Calculated results with some random noise added

approximate HSE06 gives a vacant N site immediately neighbouring Zn on the Al sublattice in wurtzite AlN a pair binding energy (Zn_Al(-1) + v_N(+1) → Zn_Al–v_N(0)) of 1.29 eV.

approximate HSE06 predicts that a nearest-neighbor pair of Sc replacing a Hf atom and Sc on the Hf site in m-HfO2 has a binding energy of the neutral pair of 1.58 eV.

approximate HSE06 gives the La_Al-O_i pair in α-Al2O3 a binding energy (positive if they attract) (La_Al(0) + O_i(+1) → La_Al–O_i(+1)) of 0.62 eV.

approximate HSE06 gives a vacancy of Ga next to interstitial F in wurtzite GaN (remark: v_Ga–F_i can rearrange into a lower defect; F_i can rearrange into a lower defect) a fixed-charge binding energy for v_Ga(-1) + F_i(-1) → v_Ga–F_i(-2) of 1.21 eV.